Learned estimates of DFT results for real and hypothetical materials:

ML-DFT (r2SCAN) predicts that Zn2WO4 (space group Imm2, No. 44) has a hole mass of 0.9 m_e.